Output of a DFT surrogate for materials that may not exist:

a Pnnm InS (010)/I4/mcm TlSe (100) junction was studied in ML-r²SCAN+rVV10 with HSE06 band edges, where its valence band offset ΔE_v (positive if lower in TlSe) equals -0.64 eV.
Within ML-r²SCAN+rVV10, Ba2Mg2P3 [C2/m] (temperature: 300) is found to have a r2SCAN-BTE orientationally averaged lattice thermal conductivity at 300 K in the isotopically pure limit of 2.98 W m-1 K-1.
Within ML-r²SCAN+rVV10, Ta₁₃.₈Al₁₀.₈Hf₈.₂O₆₇.₂ glass (remark: a learned potential made the glass) is found to have a density of 7.05 g/cm^3.
AlTiSc₄ [Pbcm] was studied in ML-DFT-r2SCAN, where its bulk modulus K equals 68 GPa.
Within ML-DFT-r2SCAN, the (110) surface of BeSiSb2 [Pna21] is found to have a VBM depth below vacuum of 4.78 eV.
Within ML-DFT-r2SCAN, ScZnFC [Pca2₁] is found to have a static dielectric constant ε_0 of 17.3.
Within ML-r²SCAN with HSE06's shift, InAsTe glass (atomic ratio In:As:Te = 26:42:32) (remark: a learned potential made the glass; this method failed a lab check) is found to have a predicted Tauc bandgap E_g of 0.68 eV.
Within ML-DFT-r2SCAN, Sr15Cu10As8P12 [C2/m] is found to have a bare plasma frequency ω_pl of 1.66 eV.
Within ML-r²SCAN+rVV10, SnIn₂Ge₂Se₃S₃ [R3m] (T/K = 300) is found to have a lattice contribution to thermal conductivity in the isotopically pure limit of 1.70 W m-1 K-1.
Within ML-DFT-HSE06, Hf₇Sr₂O₁₆ [R-3] is found to have a high-frequency dielectric constant ε_∞ of 4.01.
HgLiAsCl₆ [C2] was studied in ML-r²SCAN+rVV10, where its effective mass of electrons equals 0.93 m_0.
Within ML-r²SCAN with HSE06 band edges, B vacancy in Sr8Ga10O5(BO3)12 [P-1] (in the growth that favours it most) (remark: further charges may be stable) is found to have a defect formation energy at mid-gap of 4.33 eV.